Estimated by a model fitted to DFT

| Formula | Space group | Case | Theory | Remark | Result |
|---|---|---|---|---|---|
| 4H-SiC | - | first-neighbour pair formed by substitutional Sc on the Si site and Cl occupying one C site | estimated HSE06 | shallow levels aren't counted | thermodynamic charge transition level (0/-1) from the valence band 2.84 eV |
| α-Al2O3 | - | substitutional La on the Al sublattice beside Fe on the Al site | surrogate HSE06 | - | fixed-charge binding energy (q = -2) 0.44 eV |
| 2H-AlN | - | Sc at a site normally held by Al and Mg occupying one Al site on neighbouring sites | ML-HSE06 | shallow levels aren't counted | (0/-1) level measured from the valence band maximum 0.72 eV |
| GaSb | - | +2 state of the interstitial C atom, zinc-blende | ML-HSE06 | - | energy barrier for diffusion (excluding formation) 0.88 eV |
| InGaZnO4 | P2/m | Se occupying one O site next to Ba on the In sublattice, an ordered alloy | surrogate HSE06 | shallow levels aren't counted | +1/0 level relative to the VBM 1.39 eV |
| tungstenite (WS2) | P63/mmc | gallium replacing a tungsten atom next to tantalum replacing a tungsten atom | ML-HSE06 | - | binding energy for all-neutral constituents 0.13 eV |
| diamond | - | nearest-neighbour configuration of the O-on-C substitution and a single Fe interstitial | ML-HSE06 | shallow levels aren't counted | location of ε(+1/0) above the valence band edge 2.26 eV |
| silicon | - | Mn on Si's site next to N on Si's site | ML-estimated HSE06 | shallow levels aren't counted | ε(+1/0) above the valence band maximum 0.09 eV |
| beta-Si3N4 | - | vacancy of N next to interstitial O | estimated HSE06 | shallow levels aren't counted | +2/+1 ionization level above the VBM 0.18 eV |
| HfO2 | Pca21 | complex of the C-on-O substitution and Be at a site normally held by Hf at nearest-neighbour separation | surrogate HSE06 | - | binding energy with the Fermi level at mid-gap 3.93 eV |
| wurtzite GaN | - | selenium replacing a nitrogen atom paired with a gallium atom at an interstitial site | ML-HSE06 | - | binding energy associated with Se_N(+1) + Ga_i(+1) + 2 e⁻ → Se_N–Ga_i(0) -0.15 eV |
| rhombohedral perovskite LaAlO3 | - | extra Li atom between lattice sites next to Lu at a site normally held by La | surrogate HSE06 | - | charge-neutral pair binding energy 0.14 eV |
| cubic BAs | - | K_i interstitial beside Se at an As site | estimated HSE06 | shallow levels aren't counted | position of the +2/0 level above the VBM 1.15 eV |
| bulk 2H-WSe2 | - | Hf interstitial in the +4 charge state | estimated HSE06 | - | migration enthalpy 1.66 eV |
| β-Ga2O3 | - | As on the Ga sublattice paired with S on the O sublattice at nearest-neighbour distance | surrogate HSE06 | - | binding energy, neutral complex from neutral partners 0.28 eV |
| tetragonal SrTiO3 | - | Be on Ti's site next to Cu on Sr's site | estimated HSE06 | shallow levels aren't counted | transition level above valence band (+1/0) 0.63 eV |
| cubic Y2O3 | - | Sn-on-Y substitution and one La atom in place of a host Y atom side by side | estimated HSE06 | shallow levels aren't counted | energy of the -1/-2 transition above the valence band top 5.38 eV |
| wurtzite ZnO | - | Ru_int carrying total charge +2 | surrogate HSE06 | - | kinetic barrier to long-range diffusion 1.64 eV |
| rutile GeO2 | - | nearest-neighbour pair of a single Al atom replacing Ge and substitutional Zn on the Ge site | ML-HSE06 | - | energy released by the reaction Al_Ge(-1) + Zn_Ge(0) → Al_Ge–Zn_Ge(-1) 0.35 eV |
| zinc-blende ZnS | F-43m | one Lu atom in place of a host Zn atom immediately neighbouring one Be atom in an interstitial position | estimated HSE06 | - | neutral-state association energy 0.62 eV |
| zinc-blende GaAs | F-43m | one Mg atom in place of a host Ga atom directly beside F on the As sublattice | ML-HSE06 | - | binding energy (positive if they attract) (F_As(+1) + Mg_Ga(-1) → F_As–Mg_Ga(0)) 1.35 eV |
| zinc-blende ZnSe | - | I on Se's site next to Si on Se's site | estimated HSE06 | - | pair binding energy (I_Se(+1) + Si_Se(0) → I_Se–Si_Se(+1)) 0.25 eV |
| hafnon, HfSiO4 | - | one La atom in place of a host Hf atom paired with N occupying one O site at nearest-neighbour distance | ML-HSE06 | - | stabilization energy of the pair in La_Hf(-1) + N_O(+4) → La_Hf–N_O(+3) 1.89 eV |
| YOF | R-3m | Mn in interstitial configuration, q = +1, rhombohedral | estimated r2SCAN | - | migration barrier 1.99 eV |
| hexagonal La2O3 | - | 1NN complex of the H_i defect with the Sn_La substitutional defect | surrogate HSE06 | - | binding energy evaluated at mid-gap 0.37 eV |
| germanium | - | Ge-site Hf with an adjacent Ge vacancy [-1] | ML-r2SCAN | - | migration barrier 1.6 eV |
| Si2N2O | Cmc21 | carbon migration by the interstitial mechanism, orthorhombic, charge 0 | estimated r2SCAN | - | long-range migration barrier 1.95 eV |
| rutile SnO2 | P42/mnm | complex of a Cl interstitial and a Sn interstitial | ML-HSE06 | shallow levels aren't counted | transition level above valence band (+5/+3) 1.47 eV |
| Hf0.5Zr0.5O2 in hafnia's polar orthorhombic form, with Hf and Zr in alternate (001) planes | - | La_Hf-Fe_i pair | ML-estimated HSE06 | shallow levels aren't counted | transition level above valence band (+1/0) 2.72 eV |
| α-quartz SiO2 | - | H_i interstitial beside P in place of one Si atom | surrogate HSE06 | - | binding energy of the pair in charge state +2 -1.18 eV |
| zinc-blende InP | - | nearest-neighbor pair of an O_P substitution and K substituting for In | estimated HSE06 | - | binding energy associated with K_In(-2) + O_P(+1) → K_In–O_P(-1) 1.92 eV |
| zircon (ZrSiO4) | - | Sr on Zr's site next to a vacancy of Si | estimated HSE06 | - | defect-pair binding energy for Sr_Zr(0) + v_Si(0) → Sr_Zr–v_Si(0) 2.06 eV |